Rough figures, taken from calculations and perturbed at random

tetragonal HfSiO$_{4}$ (I4$_{1}$/amd), complex formed by O-site F and a H interstitial (F$_\text{O}$–H$_\text{i}$)
functional: approximate HSE
remark: the host may rearrange around F_O–H_i(-2)
(0/2−) transition level above the valence band: 6.55 eV

monoclinic ZrO2 (P21/c), N on O's site next to interstitial H
functional: approximate HSE
remark: N_O–H_i(+5) may not be converged
(5+/2+) transition level above the valence band: 1.06 eV